MgPo(BO3)2 [R-3] | ML-r²SCAN shifted to the HSE06 gap | refractive index at 589 nm (along c): 1.95
Pb2NiFeO6 [R3] | ML-r²SCAN+U | hole mass (in the ab plane): 2.80 m_e
La4GaCBi [Cmcm], neutral Bi vacancy, Bi-rich | ML-r2SCAN | unrelaxed formation energy: 4.02 eV
Mn3Al [P2/m] | ML-r2SCAN | interband ε2 (1.5 eV): 24.7
C6H10CoO6 [C2/c] | ML-r²SCAN+U shifted to the HSE06 gap | Abbe number: 51.8
VOCl3 [Pm] | ML-r²SCAN+rVV10 | distance to the next valence band: 0.005 eV
Cs3Sc9SiHg2O19 [C2] | ML-r2SCAN | density: 5.01 g/cm³
Ti2AlN(0001) on top of NaAcO2(10-14) (R-3m) | ML-r²SCAN+rVV10 with HSE06 band edges (remark: this method failed a lab check) | hole barrier: 4.01 eV
RbAu3Se2 [P-3m1] | ML-r²SCAN+rVV10 | vibrational free energy (100 K): 4.0 meV/atom
Sr3Ca3As2P2 [P-1] | ML-HSE06 | estimated least direct gap: 1.88 eV
CeTiO3Cl [C2/m] | ML-r²SCAN+U | minimum lattice thermal conductivity: 0.97 W/(m K)
TmAc2O4Cl [P4/mmm] | ML-r2SCAN | zero point energy: 45.5 meV/atom
CaRhB [P4/nmm] | ML-r²SCAN+rVV10 | cohesive energy: 5.33 eV/atom
HfLa6SiP3 [P-6] | ML-r2SCAN | density: 6.12 g/cm³
CaZn2Al2N4 [Cm] | ML-r2SCAN | highest phonon frequency: 815 cm-1
Sc8RuGa2 [P4/mmm] | ML-r2SCAN | lowest plasma frequency: 1.56 eV
NpO(PtO4) [C2/c] | ML-r²SCAN shifted to the HSE06 gap | birefringence at 589 nm: 0.86
Rb2NpS3 [C2/m] | ML-r²SCAN+rVV10 | distance to the next valence band of its spin: 0.005 eV
Rb2Zr(BrO3)6 [R-3] | ML-r2SCAN | transverse sound speed: 1.96 km/s
Zr2Nb2Al3 [P6/mmm] | ML-r2SCAN | highest plasma frequency: 3.73 eV
TiGaIrZn [P-3m1] | ML-r2SCAN | elastic constant (C11): 250 GPa
(212) C10H23NO4 surface [P-1] | ML-r2SCAN | filled surface states above valence top: 0.268 eV
CsTl2Rh3Cl12 [R-3m] | ML-r2SCAN | hole mass (in the ab plane): 4.2 m_e
Ti4Li5Ge [P4/mmm] | ML-r2SCAN | states at the Fermi level: 0.404 per eV per atom